Machine-learning estimates, not calculations

P-3m1 MgBr2(0001) on R-3m RbNdO2(0001) by ML-estimated r²SCAN+rVV10 -> work of separation per unit area 0.2 J m-2
Fm-3m Pt(111) on Pm-3m LaSn3(100) by ML-estimated r²SCAN+rVV10 -> work of separation per unit area 3.48 J m-2